Estimated by a model fitted to DFT

With ML-r²SCAN+rVV10, we obtain for MoSi2(001) covered by CuTe(001) a work of separation of 0.7 J/m². Calculations on Fm-3m Al(100) on Fm-3m Rb2Se(111) with ML-r²SCAN+rVV10 (remark: this method failed a lab check: work of separation) yield a work of separation of 0.3 J/m². Calculations on Im-3m Cr(100) on Pnma LaAsTe(101) with ML-r²SCAN+rVV10 (remark: this method failed a lab check: work of separation) yield a work of separation of 1.5 J/m². With ML-r²SCAN+rVV10, we obtain for P63mc GaN(10-10) on R-3c LaAlO3(0001) a work of separation of 1.7 J/m².